formula & symmetry & method & remark & highest zone-center phonon [cm⁻¹] \\
\hline
Sr2Cu3O5 & Immm & ML-DFT-r2SCAN & without LO-TO splitting & 573 \\
Br$_3$MnRb & P6$_3$cm & ML-r2SCAN+U+rVV10 & without LO-TO splitting & 220 \\
Mn3Sn3AsP2 & P3m1 & ML-r2SCAN+rVV10 & without LO-TO splitting & 321 \\
Li10TiCo2F19 & C2/m & ML-r2SCAN+U & without LO-TO splitting & 613 \\
BaO$_6$SrTaY & R3 & ML-DFT-HSE06 & without LO-TO splitting & 838 \\
La2ZrSe5 & Pnma & ML-DFT-r2SCAN & without LO-TO splitting & 228 \\
GeIn$_2$Se$_5$ & P2$_1$/c & ML-r2SCAN+rVV10 & without LO-TO splitting & 296 \\
Zr2Ag & I4/mmm & ML-DFT-r2SCAN & without LO-TO splitting & 202 \\